Estimates for ideal, clean interfaces

- P-31m PbSb2O6(10-12) on Fm-3m SrO(100): ML-r2SCAN+rVV10 work of interfacial separation 1.13 J/m2
- hexagonal niobium nitride (10-10) with a tetrapalladium sulfide (110) overlayer: ML-r2SCAN+rVV10 work of interfacial separation 2.24 J/m2
- ferroelectric orthorhombic zirconia(110) with a V3Sb(100) overlayer: ML-r2SCAN+rVV10 (remark: this method failed a lab check: work of separation) work of interfacial separation 2.58 J/m2
- zinc thioaluminate (110) with a manganese antimonide (10-10) overlayer: ML-r2SCAN+rVV10 (remark: this method failed a lab check: work of separation) work of interfacial separation 0.73 J/m2
- Pm-3m HoRh(110) on R-3m As(0001): ML-r2SCAN+rVV10 work of interfacial separation 1.91 J/m2
- yttrium indium oxide (10-10) with an aluminum(100) overlayer: ML-r2SCAN+rVV10 (remark: this method failed a lab check: work of separation) work of interfacial separation 1.73 J/m2
- iron(110) with a diplatinum silicide (100) overlayer: ML-r2SCAN+rVV10 work of interfacial separation 4.26 J/m2
- trigonal germanium dioxide (10-11) with a FeNi3(110) overlayer: ML-r2SCAN+rVV10 (remark: this method failed a lab check: work of separation) work of interfacial separation 1.99 J/m2
- zirconium monogermanide (110) with a technetium(10-10) overlayer: ML-r2SCAN+rVV10 work of interfacial separation 3.67 J/m2
- ruthenium(0001) with a HfRu(100) overlayer: ML-r2SCAN+rVV10 work of interfacial separation 5.13 J/m2
- I4/mmm TiGa3(101) on P42/mnm CoF2(101): ML-r2SCAN+rVV10 (remark: this method failed a lab check: work of separation) work of interfacial separation 1.34 J/m2
- La(111) on WB(112) (α-MoB structure): ML-r2SCAN+rVV10 (remark: this method has passed no lab check, and failed one on pairs that react) work of separation (WoS) 3.23 J/m2
- Fd-3m LuRh2(110) on P6/mmm SrPd5(10-10): ML-r2SCAN+rVV10 work of interfacial separation 3.77 J/m2
- Ti(0001) on TiSi2(111) (C54 structure): ML-r2SCAN+rVV10 (remark: this method has passed no lab check, and failed one on pairs that react) work of separation (WoS) 3.87 J/m2
- potassium hexachloroplatinate (110) with a LaPt2(110) overlayer: ML-r2SCAN+rVV10 (remark: this method failed a lab check: work of separation) work of interfacial separation 2.01 J/m2
- cesium tellurium bromide (111) with an actinium chloride (10-10) overlayer: ML-r2SCAN+rVV10 work of interfacial separation 0.21 J/m2
- cubic carbon(110) with a cesium fluoride (100) overlayer: ML-r2SCAN+rVV10 work of interfacial separation 0.31 J/m2
- cadmium diphosphide (100) with a lanthanum phosphide (100) overlayer: ML-r2SCAN+rVV10 work of interfacial separation 0.74 J/m2
- calcium(001)–tantalum pentoxide (100) interface: ML-r2SCAN+rVV10 (remark: this method failed a lab check: a work of adhesion's change between two substrates) work of separation (WoS) 1.74 J/m2
- Ru5Si3(010) with an Y2BiO2(001) overlayer: ML-r2SCAN+rVV10 work of interfacial separation 2.91 J/m2
- Sr3Sn2O7(100) with an InGaP2(001) [zincblende (100)] overlayer: ML-r2SCAN+rVV10 work of interfacial separation 1.14 J/m2
- ε-GaSe(0001) with a bismuth telluride (0001) overlayer: ML-r2SCAN+rVV10 work of interfacial separation 0.21 J/m2
- barium tungstate (112) with a Bi2GeO5(100) overlayer: ML-r2SCAN+rVV10 work of interfacial separation 1.19 J/m2
- AlInP2(100) [zincblende (110)] with a PdGa(110) overlayer: ML-r2SCAN+rVV10 (remark: this method failed a lab check: work of separation) work of interfacial separation 1.6 J/m2
- lanthanum fluoride selenide (0001) with an AgYTe2(101) overlayer: ML-r2SCAN+rVV10 work of interfacial separation 1.08 J/m2
- HoNiSb(110) with a Mo3B2(110) overlayer: ML-r2SCAN+rVV10 (remark: this method failed a lab check: work of separation) work of interfacial separation 3.44 J/m2
- lutetium(10-10) with a thorium mononitride (100) overlayer: ML-r2SCAN+rVV10 work of interfacial separation 2.3 J/m2
- lithium oxide (111) with a tantalum digermanide (0001) overlayer: ML-r2SCAN+rVV10 (remark: this method failed a lab check: work of separation) work of interfacial separation 0.98 J/m2
- cerium(111)–diniobium carbide (01−11) interface: ML-r2SCAN+rVV10 (remark: this method has passed no lab check, and failed one on pairs that react) work of separation (WoS) 2.96 J/m2
- Pbcn Rh2O3(100) on Pnma Sb2S3(100): ML-r2SCAN+rVV10 work of interfacial separation 1.11 J/m2
- MgMoN2(0001) with an YCu5(10-10) overlayer: ML-r2SCAN+rVV10 (remark: this method failed a lab check: work of separation) work of interfacial separation 2.39 J/m2
- Ca3PN(100) with a potassium peroxide (010) overlayer: ML-r2SCAN+rVV10 work of interfacial separation 0.83 J/m2